Machine-learning estimates, not calculations

Within ML-r2SCAN, the N–vacancy pair moving on the C sublattice in C1 Si1 (F-43m) (3C, q = +3) is found to have a migration barrier of 4.68 eV.